At the ML-r2SCAN+rVV10 level, amorphous hafnium barium scandium oxide (Hf0.57Ba0.39Sc0.04O1.59) (remark: a learned potential made the glass) shows an E_form of -3.56 eV/atom.
At the ML-r²SCAN level, Y5InSe4 (space group P-6m2, hexagonal) shows an ω_p of 2.98 eV.
According to ML-r²SCAN, MnZnSn2 (space group P42/mnm) has a bulk elastic modulus of 56 GPa.
According to ML-r2SCAN+rVV10 with HSE06 band edges, a C49 ZrSi2 (010) contact to monoclinic ZrO2 (110) (remark: this method failed a lab check) has an n-type Schottky barrier height of 1.02 eV.
At the ML-r2SCAN+rVV10 level, hexagonal Ru (0001) grown on tetragonal Nb3Si2 (111), fit 2 (remark: this method failed a lab check) shows an ideal work of separation of 4.93 J/m2.
At the ML-r2SCAN+rVV10 level, V_Ba⁰ in Ba2PdH4 (space group P21/c, monoclinic) (Ba-rich) shows an E_form of 3.37 eV.
At the ML-r²SCAN level, MgEr deposited on GaAs (110) shows an interface energy of -1.89 J/m2.
At the ML-r²SCAN level, the (112) surface of La2Ag3 (space group I4/mmm) shows a WF of 2.93 eV.